Q: What does ML-r2SCAN meta-GGA give for a (132) slab of Hf4Zn3Ga (space group #47)?
A: The surface energy is 1.82 J/m2.

Task: estimate the ML-r2SCAN meta-GGA result for a (101) slab of Ca(SH)2 (space group #58).
Answer: surface energy 0.25 J/m2

Q: What does ML-r2SCAN meta-GGA give for a (011) slab of MoMn2P4 (space group #71)?
A: The surface energy is 1.21 J/m2.

Q: What does ML-GGA-PBEsol give for a (001) slab of La17Sc6AsO36 (space group #1)?
A: The surface energy is 0.92 J/m2.